A fitted model's guesses (not calculations).

crystal, space group, functional, efficiency of an ideal solar cell 0.5 μm thick by direct absorption [%]
monoclinic Sr2AgF7, P2_1, ML-r2SCAN shifted to the HSE06 gap, 8
monoclinic CsTl2InCl4, P2/m, ML-r2SCAN+rVV10 shifted to the HSE06 gap, 5
C16H9MnO6, P-1, ML-r2SCAN+rVV10 shifted to the HSE06 gap, 1
paracelsian-type SrGa2Si2O8, -, ML-r2SCAN shifted to the HSE06 gap, 0
rhombohedral Cs3Mn9As3O8F15, R3m, ML-r2SCAN+U shifted to the HSE06 gap, 0
triclinic LiBaNb3O9, P-1, ML-r2SCAN shifted to the HSE06 gap + SOC, 0
triclinic BiTiTaO6, P1, ML-r2SCAN shifted to the HSE06 gap, 0
trigonal RbInUCl6, P-31c, ML-r2SCAN+U+rVV10 shifted to the HSE06 gap, 3